compound, space group, method, result
Fr2HgO2, Pm-3m, ML-HSEsol, optical dielectric constant 3.16
indium molybdenum oxide (In2MoO5), #5, ML-HSE06, predicted energy gap 1.44 eV